TiTe2 (I-42d) | an ML model of a calculation of effective masses (r2SCAN on HSE06+D3's structure, without spin-orbit coupling) | direction-averaged hole mass 0.67 m_e
CuAlSnSe4 (Imma) | ML-r2SCAN+rVV10 | hole effective mass 0.67 m_e
ScCeO2Te (I4mm) | ML-r2SCAN | hole effective mass 18.3 m_e
FeAgSi2O6 (#15) | ML-r2SCAN | hole effective mass 8.5 m_e